According to ML-r2SCAN, a dilute Te solute in Ta in Im-3m has a heat of solution from its element of 0.2 eV.

At the ML-r2SCAN+rVV10 with HSE06 band edges level, a MgCu2(110)/YN(100) Schottky contact (remark: this method failed a lab check) shows an electron barrier of -0.2 eV.

According to ML-r2SCAN with HSE06's shift, amorphous Cr80Zr11Al9 oxide (remark: a learned potential made the glass; this method failed a lab check) has an estimated Tauc gap of 3.8 eV.

According to an ML model of a dielectric-dependent hybrid + spin-orbit coupling, the interface of LaScO3 with LaxBi1−xGaO3 (x = 0.5) on a (001) PrScO3 substrate (remark: this method failed a lab check) has a hole barrier from the first layer into the second of -0.7 eV.

At the ML model of a dielectric-dependent hybrid + spin-orbit coupling level, the interface of SrSnO3 with LaAlxY1−xO3 (x = 0.5) on a (001) AgTaO3 substrate (remark: this method failed a lab check) shows an electron barrier from the first layer into the second of 2.9 eV.

At the ML-r2SCAN level, Sr2CaMgP2O in P21/m shows a shear modulus of 39 GPa.

At the ML-r2SCAN level, amorphous B49Co40Ge11 oxide (remark: a learned potential made the glass) shows a static dielectric constant of 7.1.

At the ML-r2SCAN+rVV10 with HSE06 band edges level, Ru(0001) on a LaOBr(001) substrate shows an electron barrier of 1.5 eV.

At the ML-r2SCAN level, Au in Ta at 600 K shows a free energy of segregation to grain boundaries of -0.5 eV.

According to ML-r2SCAN, Ba(OCN)I in Pnma has a static dielectric constant of 7.

At the ML-r2SCAN+rVV10 level, cubic La2O3(110) covered by BaHfN2(001) (remark: this method failed a lab check) shows a work of separation of 1.1 J/m².

At the ML-r2SCAN level, TiNiCuZn in No. 216 shows a plasma frequency of 4.2 eV.

At the ML-r2SCAN with HSE06 band edges level, a Mg_Al center in ordered Mg0.2Zn0.8Al2O4 in No. 160 (in the growth that favours it most) (remark: further charges may be stable) shows a formation energy with Fermi level in mid gap of -0.4 eV.

According to ML-r2SCAN, NaLiCa3C4N8 in No. 2 has an electron effective mass of 1.4 electron masses.

At the ML-r2SCAN with HSE06 band edges level, a Hg_Ta center in Li2TaHgO4 in No. 11 (in the growth that favours it most) (remark: further charges may be stable) shows a formation energy with Fermi level in mid gap of 2.8 eV.

According to ML-r2SCAN, the (001) surface of InScSe3 in Cm has an ionization energy of 6.1 eV.

At the ML model of a dielectric-dependent hybrid + spin-orbit coupling level, the interface of β-(AlxGa1−x)2O3 (x = 0.625) with β-Al0.25In0.25Ga1.5O3 on a (001) β-Al0.75Ga1.25O3 substrate (remark: this method failed a lab check) shows an electron barrier from the first layer into the second of -1.2 eV.

At the ML-r2SCAN with HSE06 band edges level, a Vac_P center in P2AlN3 in No. 44 (in the growth that favours it most) (remark: further charges may be stable) shows a formation energy with Fermi level in mid gap of 4.5 eV.

According to ML-r2SCAN, the (110) surface plane of Hf2Au3Rh3 in No. 47 has a work function of 4.6 eV.

According to ML-r2SCAN, a crystalline Au3Mo gate electrode on a-HfO2, with 4.5 O/nm² at the interface (remark: a learned potential made the glass) has a unrelaxed work of separation of 2.5 J/m².

According to ML-r2SCAN, SeCd in Pm-3m has a plasma frequency of 1.9 eV.

At the ML-r2SCAN+rVV10 level, the ML WSSe (Se side down)/Hf(0001) interface shows a unrelaxed work of separation of 1.7 J/m².

At the ML-r2SCAN level, Zr2Ni7 in No. 12 shows a formation energy of -0.4 eV per atom.

According to ML-r2SCAN0, BaNa2Sr2LiIn3F18 in P-31c (remark: without LO-TO splitting) has a highest zone-center phonon of 550 cm⁻¹.